compound  space group  functional  shear modulus of elasticity [GPa]
triclinic CsTi9Bi3Sb3Te6  P1, #1  ML-r²SCAN+rVV10  17.7